Estimates for ideal, clean interfaces

Task: estimate the ML-r2SCAN+rVV10 result for the YSi(010)/TiO₂(101) (I4₁/amd) interface (remark: this method failed a lab check: work of separation).
Answer: separation work 1.71 J m-2

Task: estimate the ML-r2SCAN+rVV10 result for Pm-3m SrHg(110) on Fm-3m Na2O(110) (remark: this method failed a lab check: work of separation).
Answer: separation work 1.41 J m-2

Task: estimate the ML-r2SCAN+rVV10 result for the LaCd(110)/Ti₂GaN(0001) interface.
Answer: separation work 2.84 J m-2

Task: estimate the ML-r2SCAN+rVV10 result for F-43m LiZnN(100) on P21/c ZrO2(11-1).
Answer: separation work 1.01 J m-2

Q: What does ML-r2SCAN+rVV10 give for the cubic ZnS(110)/SrTiN₂(001) interface?
A: The separation work is 0.58 J m-2.

Task: estimate the ML-r2SCAN+rVV10 result for the WSi₂(001)/Cr₃Si(111) interface.
Answer: separation work 4.99 J m-2

Q: What does ML-r2SCAN+rVV10 give for P63/mmc NbSe2(0001) on Fm-3m Mg2Ge(111) (remark: this method failed a lab check: work of separation)?
A: The separation work is 0.99 J m-2.

Q: What does ML-r2SCAN+rVV10 give for the PtSe₂(0001)/Ba₃As₂O₈(0001) interface (remark: this method failed a lab check: work of separation)?
A: The separation work is 0.28 J m-2.

Task: estimate the ML-r2SCAN+rVV10 result for Pm-3m KZnF3(100) on Pm-3m SrZrO3(100).
Answer: separation work 2.35 J m-2

Q: What does ML-r2SCAN+rVV10 give for the HfB₂(0001)/TmIn₃(100) interface?
A: The separation work is 3.51 J m-2.

Task: estimate the ML-r2SCAN+rVV10 result for Ru(0001) deposited on CaMoO₄(001) (remark: this method failed a lab check: a work of adhesion's change between two substrates).
Answer: ideal work of separation (W_sep) 1.07 J m-2

Q: What does ML-r2SCAN+rVV10 give for Ni(111) deposited on corundum-structured In₂O₃(0001) (remark: this method failed a lab check: a work of adhesion's change between two substrates)?
A: The ideal work of separation (W_sep) is 1.58 J m-2.

Task: estimate the ML-r2SCAN+rVV10 result for P63/mmc V2AlC(10-10) on Pmn21 TaIrTe4(001).
Answer: separation work 0.81 J m-2

Task: estimate the ML-r2SCAN+rVV10 result for the YbHg(110)/Ni₃S₂(101̄1) interface.
Answer: separation work 1.97 J m-2

Task: estimate the ML-r2SCAN+rVV10 result for the HfN(100)/Pd₅B₂(201) interface.
Answer: separation work 3 J m-2

Q: What does ML-r2SCAN+rVV10 give for P63/mmc Zr(0001) on R3m GeTe(11-20) (remark: this method failed a lab check: work of separation)?
A: The separation work is 2.58 J m-2.

Task: estimate the ML-r2SCAN+rVV10 result for the VIr₃(110)/Pd₇Se₂(100) interface.
Answer: separation work 3.98 J m-2

Task: estimate the ML-r2SCAN+rVV10 result for Sn(100) deposited on B-terminated TaB₂(0001) (remark: this method has passed no lab check, and failed one on pairs that react).
Answer: ideal work of separation (W_sep) 1.45 J m-2

Q: What does ML-r2SCAN+rVV10 give for Be(0001) deposited on NaCl(110) (remark: this method failed a lab check: a work of adhesion's change between two substrates)?
A: The ideal work of separation (W_sep) is 0.41 J m-2.

Task: estimate the ML-r2SCAN+rVV10 result for the Ga(111)/Sr₂GeSe₄(010) interface (remark: this method failed a lab check: work of separation).
Answer: separation work 0.71 J m-2

Q: What does ML-r2SCAN+rVV10 give for the TaO₂(100)/Pd₂B(010) interface?
A: The separation work is 1.01 J m-2.

Task: estimate the ML-r2SCAN+rVV10 result for the PtCoO₂(0001)/CaPtF₆(011̄2) interface (remark: this method failed a lab check: work of separation).
Answer: separation work 1.82 J m-2

Q: What does ML-r2SCAN+rVV10 give for Pm-3m MgAg(111) on I4/mmm MoSi2(110)?
A: The separation work is 2.43 J m-2.

Q: What does ML-r2SCAN+rVV10 give for the WSi₂(101)/hexagonal BN(0001) interface (remark: this method failed a lab check: work of separation)?
A: The separation work is 0.37 J m-2.

Q: What does ML-r2SCAN+rVV10 give for the CaWO₄(001)/Ba₂SnO₄(001) interface?
A: The separation work is 0.48 J m-2.

Q: What does ML-r2SCAN+rVV10 give for the LaRh(010)/NbIr(101) interface?
A: The separation work is 2.57 J m-2.

Q: What does ML-r2SCAN+rVV10 give for the Pt(110)/ZnSe(100) interface (remark: this method failed a lab check: work of separation)?
A: The separation work is 1.94 J m-2.

Q: What does ML-r2SCAN+rVV10 give for Hf(0001) on GeO2(100) (rutile structure) (remark: this method failed a lab check: a work of adhesion's change between two substrates)?
A: The ideal work of separation (W_sep) is 5.82 J m-2.

Task: estimate the ML-r2SCAN+rVV10 result for Fm-3m Al(100) on I41/amd WB(112).
Answer: separation work 3 J m-2

Q: What does ML-r2SCAN+rVV10 give for the Ag(110)/TaIrTe₄(001) interface?
A: The separation work is 0.9 J m-2.

Q: What does ML-r2SCAN+rVV10 give for Pt₃Sn(111) deposited on polar orthorhombic hafnia-structured ZrO₂(110) (remark: this method failed a lab check: a work of adhesion's change between two substrates)?
A: The ideal work of separation (W_sep) is 1.47 J m-2.

Q: What does ML-r2SCAN+rVV10 give for Pnma Pt2Ge3(001) on I4/mmm In(001)?
A: The separation work is 1.6 J m-2.